compound; symmetry; case; functional; remark; trap level Et − Ev (+/0) [eV]
SnCs₅P₃; C2/m; Cs-on-Sn antisite defect (CsSn); ML-r²SCAN with HSE06 band edges; further charges may be stable; 0.5
SrGaYSe2S; Cmcm; Br on Se's site; ML-r²SCAN with HSE06 band edges; further charges may be stable; 1.7
SnGa₂CdAs₄; P1̄; Co on the Ga site (CoGa); ML-HSE06 hybrid DFT; further charges may be stable; 0.0
PdSe; P42/mbc; I on Se's site; ML-HSE06 hybrid DFT; further charges may be stable; 0.9
BaPa2O6; Pnma; interstitial Pa; ML-HSE06 hybrid DFT; further charges may be stable; 4.3
K3Ag3As2; R-3m; Sr on Ag's site; ML-r²SCAN+rVV10 with HSE06 band edges; further charges may be stable; 1.5
Ti₃Si₅O₁₆; P1; Cl on the O site (ClO); ML-r²SCAN with HSE06 band edges; further charges may be stable; 3.8
magnesium tin nitride (MgSnN₂); I4̄2d; Ni on the Mg site (NiMg); ML-HSE06 hybrid DFT; further charges may be stable; 1.0
Zr₂SeS₃; C2/m; Cl on the S site (ClS); ML-HSE06 hybrid DFT; further charges may be stable; 1.3
PbGe₂O₆; P2₁2₁2; O self-interstitial (Oᵢ); ML-HSE06 hybrid DFT; further charges may be stable; 1.3
Zn2ScAlSeS4; R3m; S on Sc's site; ML-r²SCAN with HSE06 band edges; further charges may be stable; 0.4
Ra₃PF₃; P2₁/m; P self-interstitial (Pᵢ); ML-HSE06 hybrid DFT; further charges may be stable; 0.9